ML-r2SCAN+rVV10 with HSE06 band edges gives Sb on Te's site in Au3NbTe4 (P-43m) (remark: further charges may be stable) a transition level above valence band (0/-1) of 0.09 eV. ML-HSE06 hybrid DFT gives Te vacancy in FeCuAl2Te4 (I-4) (remark: further charges may be stable) a transition level above valence band (0/-1) of 1.05 eV. ML-HSE06 hybrid DFT predicts that the point defect Li_Mg in monoclinic Mg2N3Nb (C2/c, no. 15) (remark: further charges may be stable) has a transition level above valence band (0/-1) of 0.00 eV. ML-DD-RSH-CAM gives the point defect Ga_Ca in monoclinic Ca11Ga14O32 (C2, no. 5) (remark: further charges may be stable) a transition level above valence band (0/-1) of 5.54 eV. ML-HSE06 hybrid DFT predicts that the point defect Na_Sr in cubic SrTe (Fm-3m, no. 225) (remark: further charges may be stable) has a transition level above valence band (0/-1) of 0.12 eV. ML-r2SCAN with HSE06 band edges gives the point defect P_O in monoclinic CaO6Si2Zn (C2/c, no. 15) (remark: further charges may be stable) a transition level above valence band (0/-1) of 2.96 eV. ML-HSE06 hybrid DFT predicts that the point defect Si_N in tetragonal CdN2Si (I-42d, no. 122) (remark: further charges may be stable) has a transition level above valence band (0/-1) of 2.34 eV. ML-HSE06 hybrid DFT predicts that the point defect N_Te in tetragonal ordered ZnTe0.5Se0.5 (I-42d, no. 122) (remark: further charges may be stable) has a transition level above valence band (0/-1) of 0.05 eV. ML-HSE06 hybrid DFT predicts that interstitial H in CaSiO3 (Pbca) (remark: further charges may be stable) has a transition level above valence band (0/-1) of 4.54 eV. ML-HSE06 hybrid DFT predicts that the point defect Te_Ca in tetragonal ordered CaSe0.5Te0.5 (P-4m2, no. 115) (remark: further charges may be stable) has a transition level above valence band (0/-1) of 2.10 eV. ML-r2SCAN+rVV10 with HSE06 band edges predicts that Ni on Bi's site in Sr2MgBiSb (Cmc21) (remark: further charges may be stable) has a transition level above valence band (0/-1) of 0.48 eV. ML-r2SCAN with HSE06 band edges gives Pb on Tl's site in Tl2ZrF6 (P42/mnm) (remark: further charges may be stable) a transition level above valence band (0/-1) of 4.65 eV. ML-HSE06 hybrid DFT gives the point defect C_N in monoclinic Lu2N8Sc4W (C2/m, no. 12) (remark: further charges may be stable) a transition level above valence band (0/-1) of 0.37 eV. ML-r2SCAN with HSE06 band edges predicts that the point defect Rh_Ga in tetragonal AgGaS2 (I-42d, no. 122) (remark: further charges may be stable) has a transition level above valence band (0/-1) of 1.42 eV. ML-r2SCAN with HSE06 band edges predicts that the point defect Ga_Ra in cubic Ga2O12Ra3Si3 (Ia-3d, no. 230) (remark: further charges may be stable) has a transition level above valence band (0/-1) of 3.57 eV. ML-r2SCAN with HSE06 band edges predicts that interstitial Si in ZnSiP2 (I-42d) (remark: further charges may be stable) has a transition level above valence band (0/-1) of 1.76 eV. ML-r2SCAN with HSE06 band edges gives the point defect Li_Ca in rhombohedral Ca4O12Pt3Ti (R-3, no. 148) (remark: further charges may be stable) a transition level above valence band (0/-1) of 0.66 eV. ML-DD-RSH-CAM gives the point defect P_Te in monoclinic Cu2GeMgS2Te2 (C2, no. 5) (remark: further charges may be stable) a transition level above valence band (0/-1) of 0.37 eV. ML-r2SCAN with HSE06 band edges predicts that the point defect Li_Mg in olivine GeMg2O4 (remark: further charges may be stable) has a transition level above valence band (0/-1) of 1.74 eV. ML-r2SCAN with HSE06 band edges gives the point defect Co_Zr in rhombohedral O24P6SrZr4 (R-3, no. 148) (remark: further charges may be stable) a transition level above valence band (0/-1) of 1.80 eV. ML-r2SCAN with HSE06 band edges gives the point defect N_O in eulytite-type Bi4Ge3O12 (remark: further charges may be stable) a transition level above valence band (0/-1) of 1.69 eV. ML-HSE06 hybrid DFT predicts that the point defect Vac_Fr in orthorhombic FrHO (Pnma, no. 62) (remark: further charges may be stable) has a transition level above valence band (0/-1) of 0.87 eV. ML-r2SCAN with HSE06 band edges gives the point defect C_O in tetragonal Ca2O4Pb (I41/a, no. 88) (remark: further charges may be stable) a transition level above valence band (0/-1) of 2.57 eV. ML-HSE06 hybrid DFT predicts that the point defect N_As in cubic ordered GaSb0.75As0.25 (P-43m, no. 215) (remark: further charges may be stable) has a transition level above valence band (0/-1) of 0.66 eV.